Machine-learning estimates, not calculations

crystal  method  remark  work of separation [J/m^2]
Re(0001)/MgAl2O4(001) (spinel structure)  ML-estimated r2SCAN+rVV10  this method failed a lab check: a work of adhesion's change between two substrates  0.9
Cr2AlC(0001) covered by ThP(100)  ML-estimated r2SCAN+rVV10  -  3.12
P-6m2 TaN(10-11) on Cmc21 ZrGeTe4(010)  ML-estimated r2SCAN+rVV10  this method failed a lab check: work of separation  2.19
SnS(100) covered by ZrSe2(0001)  ML-estimated r2SCAN+rVV10  -  0.36